Predictions of a model fitted to DFT for real and hypothetical materials (not calculations).

[an ML model of the study of adsorption in HSE06 (starting from r²SCAN's structures)] Na2TaSbO6 (100) surface in P2_1/c, #14: H adsorption energy (HSE06) = -0.75 eV
[an ML model of the study of adsorption in HSE06+D4 (starting from r²SCAN's structures)] Ti6TaN8 (331) surface in Fm-3m, #225: O* adsorption energy ΔE_ads (hybrid DFT, HSE06+D4) = -1.23 eV
[ML-RPBE] V3Te2 in I4/mmm, (112) surface: ΔE_CH3* (RPBE) = 0.48 eV
[ML-RPBE] Zr2CCl (01-15) surface in R-3m, #166: ΔE_OOH* (RPBE) = 2.27 eV
[ML-RPBE] Na2Be4Cu2O7 (001) surface in P1, #1: ΔE_CO* (RPBE) = -0.51 eV
[an ML model of the study of adsorption in HSE06+D4 (starting from r²SCAN's structures)] TePdIn2 (010) surface in Cmcm, #63: N* adsorption energy ΔE_ads (hybrid DFT, HSE06+D4) = 1.81 eV
[ML-RPBE] LuZnAlC2 (10-11) surface in P3m1, #156: carbon adsorption energy calculated with the RPBE functional = 2.78 eV
[ML-RPBE] Rh4Si3Sb (103) surface in I4/mmm, #139: nitrogen adsorption energy calculated with the RPBE functional = 0.41 eV
[ML-r²SCAN] LaCu5Si (211) surface in Pnma, #62: DFT-r2SCAN H2O adsorption energy = -0.91 eV
[ML-r²SCAN] Ac4Te3S in R-3m, (01-18) surface: DFT-r2SCAN adsorption energy of atomic hydrogen = -0.37 eV
[an ML model of the study of adsorption in HSE06+D4 (starting from r²SCAN+rVV10's structures)] Pd6AuAl in I41/amd, (112) surface: HSE06-D4 adsorption energy of H2O = -0.69 eV
[ML-RPBE] Ga3AsSe3 in Pmm2, (122) surface: carbon adsorption energy calculated with the RPBE functional = 4.11 eV
[an ML model of the study of adsorption in HSE06 (starting from r²SCAN's structures)] PdCu3 (111) surface in Pm-3m, #221: H adsorption energy (HSE06) = -0.40 eV
[ML-RPBE] Li2Ir2Ag3Ga (111) surface in Pn-3m, #224: hydrogen adsorption energy calculated with the RPBE functional = -0.64 eV
[ML-r²SCAN] ThCu4Sc in Cmce, (201) surface: DFT-r2SCAN adsorption energy of atomic sulfur = -3.31 eV
[ML-r²SCAN] P4N (111) surface in Fdd2, #43: DFT-r2SCAN adsorption energy of atomic hydrogen = -0.53 eV
[an ML model of the study of adsorption in HSE06 (starting from r²SCAN's structures)] trigonal Ti2C (10-11) surface in R-3m, #166: O adsorption energy (HSE06) = -3.44 eV
[ML-RPBE] Mg3Rh4Zn (11-20) surface in R-3m, #166: ΔE_CH3* (RPBE) = 0.63 eV
[ML-r²SCAN] Hf4Mg3ZrRu5Rh (0001) surface in P6/mmm, #191: DFT-r2SCAN adsorption energy of atomic oxygen = -2.02 eV
[an ML model of the study of adsorption in HSE06+D4 (starting from r²SCAN's structures)] RuTi2 (103) surface in I4/mmm, #139: N* adsorption energy ΔE_ads (hybrid DFT, HSE06+D4) = -3.35 eV
[ML-r²SCAN] CeFe3B2 (10-11) surface in P6/mmm, #191: DFT-r2SCAN adsorption energy of atomic chlorine = -2.40 eV
[ML-RPBE] VBC (001) surface in I-4m2, #119: hydrogen adsorption energy calculated with the RPBE functional = -0.25 eV
[ML-RPBE] AuSc4TeSe2 (110) surface in P2/m, #10: nitrogen adsorption energy calculated with the RPBE functional = -0.99 eV
[an ML model of the study of adsorption in HSE06+D4 (starting from r²SCAN's structures)] DyMnV2 (131) surface in Cmcm, #63: S* adsorption energy ΔE_ads (hybrid DFT, HSE06+D4) = -3.75 eV
[an ML model of the study of adsorption in HSE06+D4 (starting from r²SCAN's structures)] HoTh2GeSi4 (010) surface in Cmcm, #63: S* adsorption energy ΔE_ads (hybrid DFT, HSE06+D4) = -1.97 eV
[ML-RPBE] CaY2Al9 in R-3m, (10-17) surface: ΔE_CO* (RPBE) = -0.99 eV
[an ML model of the study of adsorption in HSE06+D4 (starting from r²SCAN's structures)] Y4IrSe2S in Imma, (101) surface: H* adsorption energy ΔE_ads (hybrid DFT, HSE06+D4) = -1.07 eV
[an ML model of the study of adsorption in HSE06 (starting from r²SCAN's structures)] Sr2NpAl2Zn5Si2 (103) surface in I4/mmm, #139: H adsorption energy (HSE06) = -0.45 eV
[ML-RPBE] TaNi9Al2 (001) surface in P4/mmm, #123: oxygen adsorption energy calculated with the RPBE functional = -0.24 eV
[ML-r²SCAN] MnTi3O6 (3-1-21) surface in R3, #146: DFT-r2SCAN adsorption energy of atomic oxygen = -1.39 eV
[ML-RPBE] RhSn3 (101) surface in Cmce, #64: hydrogen adsorption energy calculated with the RPBE functional = 0.19 eV
[ML-RPBE] WNiB (11-21) surface in P-62m, #189: hydrogen adsorption energy calculated with the RPBE functional = -0.77 eV